Surrogate-model predictions

Calculations on hexagonal Hf5Ge3(10-10) on a cubic GaP(110) substrate with ML-predicted r2SCAN+rVV10 (remark: this method failed a lab check: work of separation) yield a work per unit area to separate the interface into two free surfaces of 2.66 J/m2.
With ML-predicted r2SCAN+rVV10, we obtain for B2 TbMg(100) on a trigonal CaCd2P2(0001) substrate (remark: this method failed a lab check: work of separation) a work per unit area to separate the interface into two free surfaces of 2.06 J/m2.
Calculations on anti-ThCr2Si2-type Gd2BiO2(103) on an orthorhombic Hf3AlN(001) substrate with ML-predicted r2SCAN+rVV10 yield a work per unit area to separate the interface into two free surfaces of 2.37 J/m2.
With ML-predicted r2SCAN+rVV10, we obtain for cubic ZrB12(110) on a pyrochlore Gd2Sn2O7(110) substrate (remark: this method failed a lab check: work of separation) a work per unit area to separate the interface into two free surfaces of 1.97 J/m2.